Machine-learning estimates, not calculations

monoclinic HfO2, N_O-Ni_i complex | ML-estimated HSE06 | binding energy (positive if they attract) (N_O(-1) + Ni_i(+1) → N_O–Ni_i(0)): 0.69 eV
diamond cubic Si in Fd-3m, extra N atom between lattice sites as a nearest neighbour of one Cr atom in an interstitial position | estimated HSE06 | energy gain upon Cr_i(+1) + N_i(0) → Cr_i–N_i(+1): 1.46 eV
HfZrO4 in Pc, interstitial Fe paired with an extra Fe atom between lattice sites at nearest-neighbour distance, an ordered alloy | surrogate HSE06 | defect-pair binding energy for Fe_i(0) + Fe_i(+1) → Fe_i–Fe_i(+1): 0.38 eV
wurtzite AlN in P63mc, vacancy left by a missing N atom in the first coordination shell of the Cl interstitial | ML-estimated HSE06 | binding energy (attraction positive) for v_N(0) + Cl_i(-1) → v_N–Cl_i(-1): 1.81 eV
wurtzite GaN, nearest-neighbor pair of a Ni atom at an interstitial site and a Be atom occupying a Ga site | ML-estimated HSE06 | energy released by the reaction Be_Ga(-1) + Ni_i(+1) → Be_Ga–Ni_i(0): 1.3 eV
4H-SiC in P63mc, interstitial Co next to interstitial N | ML-predicted HSE06 | binding energy (positive if they attract) (Co_i(+1) + N_i(0) → Co_i–N_i(+1)): 1.35 eV